crystal	theory	remark	work of separation W$_{sep}$ [J/m²]
film of NiAl(110) on In$_2$O$_3$(11$\bar{2}$0) (corundum type)	ML-r2SCAN+rVV10	this method failed a lab check	1.98
film of Bi(0001) on matlockite-type LaOCl(001)	ML-r2SCAN+rVV10	this method failed a lab check	0.24
film of Os(0001) on B-type pentoxide-type Ta$_2$O$_5$(110)	ML-r2SCAN+rVV10	this method failed a lab check	1.40
film of Rh(111) on CrB-type TaB(111)	ML-r2SCAN+rVV10	this method failed a lab check	5.32
film of CuAu(101) on Nb-terminated 211 MAX-type Nb$_2$AlC(0001)	ML-r2SCAN+rVV10	this method failed a lab check	4.12
film of TiN(001) on V-terminated cubic perovskite-type SrVO$_3$(001)	ML-r2SCAN+rVV10	this method failed a lab check	2.07
film of CuAu(101) on HfO$_2$(210) (polar orthorhombic hafnia type)	ML-r2SCAN+rVV10	this method failed a lab check	1.07
film of Be(0001) on scheelite-type HfGeO$_4$(001)	ML-r2SCAN+rVV10	this method failed a lab check	1.15
Pt(001) on Si2N2O(110) (sinoite structure)	ML-r2SCAN+rVV10	this method failed a lab check	2.11
film of Ni(111) on CuAl2-type Ta$_2$Si(112)	ML-r2SCAN+rVV10	this method failed a lab check	4.57
film of TiN(001) on Fe2P-type Pd$_2$Si(11$\bar{2}$1)	ML-r2SCAN+rVV10	this method failed a lab check	1.80
Ru(0001) on Ta3N5(110) (pseudobrookite structure)	ML-r2SCAN+rVV10	this method failed a lab check	2.34